| crystal | space group | theory | highest plasma frequency [eV] |
|---|---|---|---|
| InSnTe | P3m1 | ML-r2SCAN+rVV10 | 4.91 |
| SrCo2Au2 | I4/mmm | ML-DFT-r2SCAN | 3.86 |
| Zr2Cu2Sb | Cmmm | ML-DFT-r2SCAN | 4.28 |
| SrAg2Zn3 | Immm | ML-DFT-r2SCAN | 5.91 |
| TiV2Fe3 | P4/mmm | ML-DFT-r2SCAN | 4.86 |
| TbRu2Si2 | I4/mmm | ML-DFT-r2SCAN | 5.68 |
| TeCoAl5 | P4/mmm | ML-DFT-r2SCAN | 5.06 |
| La5Y2Mg3Pt4 | P4mm | ML-DFT-r2SCAN | 3.00 |
| Rh2Pd | I-42m | ML-DFT-r2SCAN | 7.16 |
| RhZr5Al4 | P21/m | ML-DFT-r2SCAN | 3.24 |
| Sr2GaSnN | P21/m | ML-DFT-r2SCAN | 0.79 |
| Hf2MoMn3 | R-3m | ML-DFT-r2SCAN | 3.72 |
| Y3IrIn3Ga2 | P-62m | ML-DFT-r2SCAN | 3.28 |
| Hf3ZnCu2Al3 | I4mm | ML-DFT-r2SCAN | 3.68 |
| CrNi5Se | P4/mmm | ML-DFT-r2SCAN | 2.60 |
| Ti21Ge11 | Amm2 | ML-DFT-r2SCAN | 2.30 |